ML-r2SCAN+rVV10 gives P-3m1 TiS2(0001) on P42/mnm TiO2(110) (remark: this method failed a lab check) an ideal work of separation (W$_{sep}$) of 0.30 J/m². ML-r2SCAN meta-GGA predicts that the AlN(000$\bar{1}$)–Ta$_{2}$Ni interface has an interfacial energy σ of 2.65 J/m². ML-r2SCAN and r2SCAN+rVV10 gives BeSi$_{3}$As$_{2}$ (P$\bar{4}$m2, no. 115) a high-frequency dielectric constant ε$_{∞}$ of 10.6. ML-r2SCAN+rVV10 predicts that Rb3CsCu2P2 (Pm) has a m$_{h}$ of 2.34 m0.